Machine-learning estimates, not calculations

When La(001) on top of Ta-terminated TaB₂(0001) (aluminium diboride type) is calculated with ML-predicted r2SCAN+rVV10 (remark: this method has passed no lab check, and failed one on pairs that react), the separation work is 2.87 J m⁻².

When a film of Bi₂Ir₂O₇(100) on HfC(100) is calculated with ML-predicted r2SCAN+rVV10, the ideal work of separation (W_sep) is 1.81 J m⁻².

We ran ML-predicted r2SCAN+rVV10 on a film of Nb₅Si₃(110) on Cs₂PbCl₆(110) (remark: this method failed a lab check: work of separation) and found that its ideal work of separation (W_sep) is 2.58 J m⁻².

We ran ML-predicted r2SCAN+rVV10 on a film of Bi₄Se₃(0001) on SnSb₂Te₄(0001) (remark: this method failed a lab check: work of separation) and found that its ideal work of separation (W_sep) is 0.41 J m⁻².

We ran ML-predicted r2SCAN+rVV10 on a film of YPt₂(100) on SiTe₂(0001) and found that its ideal work of separation (W_sep) is 2.09 J m⁻².

We ran ML-predicted r2SCAN+rVV10 on a film of CrO₂(110) on YSi(111) and found that its ideal work of separation (W_sep) is 2.98 J m⁻².

We ran ML-predicted r2SCAN+rVV10 on a film of TbMg(110) on CuInO₂(01-12) (remark: this method failed a lab check: work of separation) and found that its ideal work of separation (W_sep) is 3.02 J m⁻².

When Pm-3n W(100) on I-42d CuBS2(101) is calculated with ML-predicted r2SCAN+rVV10 (remark: this method failed a lab check: work of separation), the ideal work of separation (W_sep) is 3.26 J m⁻².

We ran ML-predicted r2SCAN+rVV10 on a film of SiO₂(101) (P4₁2₁2) on MgB₄(100) and found that its ideal work of separation (W_sep) is 1.91 J m⁻².

When a film of Be(10-11) on BaO₂H₂(001) is calculated with ML-predicted r2SCAN+rVV10 (remark: this method failed a lab check: work of separation), the ideal work of separation (W_sep) is 0.44 J m⁻².

When a film of Al(100) on Ba₂ZnN₂(001) is calculated with ML-predicted r2SCAN+rVV10 (remark: this method failed a lab check: work of separation), the ideal work of separation (W_sep) is 1.18 J m⁻².

We ran ML-predicted r2SCAN+rVV10 on a film of MoSi₂(001) on HfSe₂(0001) (remark: this method failed a lab check: work of separation) and found that its ideal work of separation (W_sep) is 0.62 J m⁻².